Estimated by a model fitted to DFT

Al2O3 [R-3c], Al-site Mn with an adjacent Al vacancy [+1], corundum by ML-predicted r2SCAN -> energy barrier for diffusion (excluding formation) 2.94 eV
SiC, -2 state of substitutional Ca on the Si sublattice diffusing with a Si vacancy, 3C by ML-predicted HSE06 -> migration energy 4.31 eV